{"formula": "BaAu2Sb2", "sg": "P21/m", "case": "(100) surface", "xc": "ML-r2SCAN meta-GGA", "vacuum work function [eV]": 3.95}
{"formula": "amorphous Si63Al37 oxynitride with 33% N", "xc": "ML-r2SCAN meta-GGA", "remark": "a learned potential made the glass", "static dielectric constant": 6.97}
{"formula": "CoNiIr", "sg": "No. 12", "xc": "ML-PBEsol + SOC", "electrical resistivity at 300 K [uOhm cm]": 15.5}
{"formula": "niobium disilicide (NbSi2)", "sg": "No. 70", "case": "Si interstitial migration, path: the easiest", "xc": "ML-r2SCAN on a learned potential's paths", "E_mig [eV]": 0.41}